Predictions of a model fitted to DFT (not simulated directly).

ML-DFT-r2SCAN run on Hf3Ir2PdZn3 [P-62m] finished: reflectivity at 650 nm = 49.3 %
ML-DFT-r2SCAN run on Ge₅Ni₄PRu₃ [P4/mmm] finished: transport spin polarization = 12 %
ML-DFT-r2SCAN run on calcium gallium holmium oxide (CaGaHoO₄) [Cmcm] (remark: 4f levels left out) finished: estimated rate of change of the minimum vertical gap with the natural logarithm of volume = -4.31 eV
ML-DFT-r2SCAN run on intermetallic Sr₂PtSn [Amm2] finished: Im(ε) at 633 nm = 11.3
ML-DFT-r2SCAN run on scandium silicide (Sc₄Si₇) [P6̄m2] (remark: probably metallic, and in good metals electrons carry most of the heat) finished: glass limit of κ_lat = 1.33 W m-1 K-1
ML-DFT-r2SCAN run on As₄BeGe₂Zn [I4̄2m] finished: modulus of elasticity = 122 GPa
ML-r2SCAN+rVV10 run on SeF4 [Ccce] finished: valence-band separation E_v1 − E_v2 = 0.036 eV
ML-DFT-r2SCAN run on Al₂Ba₁₁Ga₂La₆Pt₆ [R3m] finished: reflectance R(λ_dip) = 32.8 %